ML-r2SCAN predicts that Sr2ScAsO6 (space group Fm-3m) has a CBM effective mass of 0.7 m₀.